Np-In-Ga-Pt compound Np₅In₂₁Ga₁₄Pt₁₀ (P4/mmm); ML-r²SCAN; predicted bandgap energy 0.00 eV